Surrogate-model predictions

Formula; Theory; W_sep [J m-2]
orthorhombic NiSi(001) grown on cubic NbO(110); estimated r2SCAN+rVV10; 2.3